Estimates, from a fitted model

# ML-estimated refractive index
HfLa2Se5 is 3.29
KGdW1.98S0.02O8 is 2.00
pyrochlore Y2Pt2O7 is 2.45
NaCaCl3 is 1.58
V4CoNiO12 is 2.23
NaB0.94Br0.06F4 (Cmcm, #63) is 1.27
Ge0.8Si0.2O2 is 1.70
Na3AlPNO7 is 1.50
Rb2Cd2Se3O12 is 1.65
LiGaF4 is 1.42
Ta2FePtSe8 is 3.55
SrHg2O2Cl2 is 1.96
K3NaFeBr0.15Cl5.85 is 1.59
MgGaCoO4 is 2.01
Sr2Ca3Si2C3O15 is 1.64
SrV3Se3O13 is 1.98
CaZn0.3Ni0.7Si2O6 is 1.72
SnZrO4 is 2.09
Al2Ge2O8Sr is 1.63
KCPO (R3m, #160) is 1.73
N2H12SrCl4O2 is 1.59